Surrogate-model predictions

## tetragonal Ni3P (110)/tetragonal Cu2CdSiTe4 (001) interface
ML-r2SCAN+rVV10 results
remark: this method failed a lab check: work of separation
work per unit area to separate the interface into two free surfaces: 1.1 J/m^2

## cubic SrTl (110)/orthorhombic Co2Si (001) interface
ML-r2SCAN+rVV10 results
work per unit area to separate the interface into two free surfaces: 2.16 J/m^2

## CsCl-type SmRh (111)/trigonal Li2CeP2 (0001) interface
ML-r2SCAN+rVV10 results
remark: this method failed a lab check: work of separation
work per unit area to separate the interface into two free surfaces: 1.77 J/m^2

## orthorhombic PtGe (001)/trigonal Ag2F (10-10) interface
ML-r2SCAN+rVV10 results
work per unit area to separate the interface into two free surfaces: 1.83 J/m^2

## Au (001) coating on Y2Si2O7 (111)
ML-r2SCAN+rVV10 results
remark: this method failed a lab check: a work of adhesion's change between two substrates
reversible work per unit area to separate the interface into two free surfaces: 0.68 J/m^2

## cubic BN (110)/orthorhombic PdF4 (110) interface
ML-r2SCAN+rVV10 results
work per unit area to separate the interface into two free surfaces: 1.05 J/m^2

## cubic HfRu (110)/orthorhombic ZnGeN2 (010) interface
ML-r2SCAN+rVV10 results
remark: this method failed a lab check: work of separation
work per unit area to separate the interface into two free surfaces: 3.15 J/m^2

## cubic TiN (100)/cubic TmMg (100) interface
ML-r2SCAN+rVV10 results
work per unit area to separate the interface into two free surfaces: 2.06 J/m^2

## cubic CdSe (110)/hexagonal ZnO (10-10) interface
ML-r2SCAN+rVV10 results
work per unit area to separate the interface into two free surfaces: 0.69 J/m^2

## cubic LaRh2 (100)/face-centered cubic Ag (100) interface
ML-r2SCAN+rVV10 results
work per unit area to separate the interface into two free surfaces: 2.29 J/m^2

## Pm-3m YB6(111) on P6/mmm YCu5(0001)
ML-r2SCAN+rVV10 results
work per unit area to separate the interface into two free surfaces: 2.73 J/m^2

## rutile RuO2 (100)/hexagonal TaB2 (10-11) interface
ML-r2SCAN+rVV10 results
work per unit area to separate the interface into two free surfaces: 2.88 J/m^2

## antifluorite Rh2P (110)/cubic TiW (110) [bcc (110)] interface
ML-r2SCAN+rVV10 results
work per unit area to separate the interface into two free surfaces: 4.56 J/m^2

## cubic Ir (100)/cubic KMgF3 (100) interface
ML-r2SCAN+rVV10 results
remark: this method failed a lab check: work of separation
work per unit area to separate the interface into two free surfaces: 0.69 J/m^2

## rhombohedral Pt3Te4 (0001)/monoclinic Cu2SiS3 (010) interface
ML-r2SCAN+rVV10 results
remark: this method failed a lab check: work of separation
work per unit area to separate the interface into two free surfaces: 0.29 J/m^2

## R-3m Bi3Se4(0001) on I4/mmm TiGa3(001)
ML-r2SCAN+rVV10 results
work per unit area to separate the interface into two free surfaces: 1.75 J/m^2